Surrogate-model predictions for materials that may not exist (not first-principles results).

When SrRhPd2B in P4/mmm is calculated with ML-r2SCAN, the cohesive energy is 4.85 eV atom⁻¹.